Compound	Space group	System	Functional	Remark	Result
ScNi2Ga/3C-SiC(110)	-	-	ML-r2SCAN with HSE06 band edges	this method failed a lab check	electron injection barrier 0.55 eV
(10-12) Ga1 Ge3 Lu4 surface	P6_3/mmc	-	ML-r2SCAN+rVV10	-	work function 3.61 eV
SrHfO3/KTa0.5Nb0.5O3 on SrTiO3(001)	-	-	an ML model of a dielectric-dependent hybrid + spin-orbit coupling	this method failed a lab check	conduction band offset E_c(KTa0.5Nb0.5O3) − E_c(SrHfO3) -2.83 eV
Mg2NiZn7	P-4m2	-	ML-DFT-r2SCAN	-	B_0 81 GPa
Ca2 O7 Ta2	Imma	-	ML-DFT-r2SCAN	-	high-frequency dielectric constant ε_∞ (r2SCAN) 4.29
a-La-Ti-O-N (cation ratio La:Ti = 89:11, N/(N+O) = 0.62)	-	-	ML-r2SCAN+rVV10	a learned potential made the glass	gravimetric density 5.97 g/cc
orthorhombic MoP2(021)/SiO2(101) (I-42d) contact	-	-	ML-r2SCAN+rVV10 with HSE06 band edges	this method failed a lab check	electron injection barrier 3.25 eV
Ba1 Co2 O7 Si2	C2/c	-	ML-r2SCAN+U	-	predicted energy gap 3.57 eV
Al8 Co4 Y1	I4/mmm	aluminum–cobalt anti-site defect pair, charge: 0	ML-DFT-r2SCAN	-	close anti-site pair energy 0.95 eV
SrHfO3/Sr0.5Pb0.5Zr0.75Ti0.25O3, strained to KNbO3 (001)	-	-	an ML model of a dielectric-dependent hybrid + spin-orbit coupling	this method failed a lab check	valence band offset E_v(SrHfO3) − E_v(Sr0.5Pb0.5Zr0.75Ti0.25O3) -1.38 eV
a-In–Sn–Te–S (9 at.% In, 7 at.% Sn, 6 at.% Te and 78 at.% S)	-	-	ML-r2SCAN+rVV10	a learned potential made the glass	gravimetric density 3.24 g/cc
Y/c-BN(110)	-	-	ML-DFT-r2SCAN	-	specific interfacial energy 1.04 J m-2
LaAl12	I4/mmm	-	ML-DFT-r2SCAN	-	predicted energy gap 0.00 eV
K4Li3Se2	P-3m1	neutral Se vacancy, Se-rich	ML-DFT-r2SCAN	-	defect formation energy 4.46 eV
cubic AlAs(111)A/orthorhombic Bi2O2S(011) junction	-	-	ML-r2SCAN+rVV10	this method failed a lab check	work of separation per unit area 1.26 J m-2
hexagonal Ti(0001)/antifluorite Mg2Si(111) contact	-	-	ML-r2SCAN+rVV10 with HSE06 band edges	this method failed a lab check	electron injection barrier -0.11 eV
CoSO4	Pnma	-	ML-r2SCAN+U and HSE06	-	static ε_r 7.7
(10-12) La1 Zn2 surface	P6_3/mmc	-	ML-r2SCAN+rVV10	-	work function 3.08 eV
Cu1 O1 Sb1 Se1	Aem2	-	ML-DFT-r2SCAN	-	m_h* 1.10 m₀
a-As–Te–Se (5 at.% As, 48 at.% Te and 47 at.% Se)	-	-	ML-r2SCAN with HSE06's shift	a learned potential made the glass; this method failed a lab check	predicted E_g (Tauc) 0.74 eV
Pt3 Rh3 Zr2	C2/c	-	ML-DFT-r2SCAN	-	predicted energy gap 0.00 eV
In0.0625Al0.5625Ga0.375As/InAlAs (In fraction 0.5), strained to AlAs0.875Sb0.125 (001)	-	-	ML-HSE06 + spin-orbit coupling	this method failed a lab check	conduction band offset E_c(In0.5Al0.5As) − E_c(In0.0625Al0.5625Ga0.375As) -0.26 eV
Si1 Ti1	Cmcm	Si interstitial migration, path: the easiest	ML-r2SCAN on a learned potential's paths	-	migration energy 0.86 eV
amorphous gallium-antimony (30 at.% Ga and 70 at.% Sb)	-	-	ML-DFT-HSE06	a learned potential made the glass	predicted bandgap without tail states 1.42 eV
Cr1 Ga1 Te2	R-3m	-	ML-r2SCAN+rVV10	-	free-carrier plasma frequency 1.70 eV
Mg2V4As3Br3O9	R32	(0001) surface	ML-r2SCAN+U	-	surface energy σ 0.05 J m-2
Sc2 Se5 Si1	P-1	-	ML-r2SCAN+rVV10	-	formation enthalpy -1.38 eV atom⁻¹
Mg4 Pt1 Rh3	I4/mmm	-	ML-DFT-r2SCAN	-	orientation-averaged linear expansion coefficient α(300 K) 11.3 10⁻⁶/K
ZnCo2Al6O12	R-3m	-	ML-HSE06, on the structure from r2SCAN+U	-	electronic dielectric constant 3.29
(100) C7 Si1 surface	P-43m	-	an ML model of the study of adsorption in HSE06+D4 (starting from r2SCAN+rVV10's structures)	-	ΔE_H* (HSE06+D4) -1.21 eV
MgIn on ZnO(0001)	-	-	ML-r2SCAN with HSE06 band edges	this method failed a lab check	electron injection barrier -0.26 eV
B1 C2 Rh6 Ru3 Sn3	P4/mmm	-	ML-DFT-r2SCAN	-	free-carrier plasma frequency 2.89 eV